# Properties predicted by machine learning for materials that may not exist (not calculations)

omega-Hf, dilute Cu impurity; ML-r2SCAN; E_sol relative to the pure solute element 0.7 eV